Surrogate-model predictions

The Al_Zr-Si_O pair in monoclinic ZrO2 was studied in surrogate HSE06 (remark: shallow levels aren't counted), where its transition level above valence band (-1/-2) equals 3.68 eV.
Within ML-estimated HSE06, an extra, interstitial Cu atom next to an extra, interstitial Li atom in monoclinic HfO2 (remark: shallow levels aren't counted) is found to have a location of ε(+4/+3) above the valence band edge of 0.46 eV.